Properties predicted by machine learning for real and hypothetical materials (not calculations):

[ML-r2SCAN+rVV10] HgZnS2 [#115], 300 K: κ_L (isotopically pure) = 1.93 W m-1 K-1